Surrogate-model predictions

Crystal	Symmetry	System	Theory	Result
wurtzite BeO	-	complex of one O atom in an interstitial position and an interstitial Cr atom at nearest-neighbour separation	ML-predicted HSE06	binding energy (positive if they attract) (Cr_i(+2) + O_i(0) → Cr_i–O_i(+2)) 0.84 eV
bulk hexagonal BN	-	complex of substitutional Ca on the B sublattice and a La_B substitution	surrogate HSE06	pair binding energy (Ca_B(0) + La_B(0) → Ca_B–La_B(0)) 1.55 eV
wurtzite GaN	-	S_N-Si_N pair	ML-estimated HSE06	binding energy with pair and constituents neutral 2.16 eV
beta-Ga2O3	C2/m	single K interstitial and one Mg atom in place of a host Ga atom side by side	ML-predicted HSE06	binding energy for all-neutral constituents 4.07 eV
zinc-blende GaP	F-43m	Ge on Ga's site next to Mg on Ga's site	surrogate HSE06	complex binding energy, Ge_Ga(+1) + Mg_Ga(-1) → Ge_Ga–Mg_Ga(0) 0.37 eV
polar orthorhombic HfO2	-	interstitial Hf next to one Na atom in place of a host Hf atom	ML-HSE06	charge-conserving binding energy for Na_Hf(-3) + Hf_i(0) → Na_Hf–Hf_i(-3) 0.83 eV
hafnon, HfSiO4	-	first-neighbour pair formed by P occupying one Si site and As substituting for O	surrogate HSE06	E_B (neutral) 4.92 eV
rutile SnO2	P42/mnm	Nb substituting for Sn paired with Nb at a Sn site	ML-HSE06	binding energy in the neutral charge state -0.18 eV
β-Si3N4	-	Ge occupying one Si site as a nearest neighbour of Sb at a site normally held by Si	ML-predicted HSE06	E_B (neutral) 0.01 eV
CuAu-I ordered InGaAs2	P-4m2	Sc at an In site next to interstitial N, an ordered alloy	ML-HSE06	binding energy for Sc_In(0) + N_i(+1) → Sc_In–N_i(+1) 0.4 eV
α-quartz SiO2	-	Fe at an interstitial site next to the Na_Si substitutional defect	surrogate HSE06	association energy for Na_Si(-1) + Fe_i(+1) → Na_Si–Fe_i(0) 3.57 eV
zinc-blende GaAs	-	nearest-neighbour configuration of a vacant Ga site and one F atom in place of a host As atom	ML-HSE06	E_B (neutral) 3.29 eV